Estimates, from a fitted model

Hint: HgGeSb2 (#122) has an ML-estimated thermal conductivity of 3.65 W/m·K.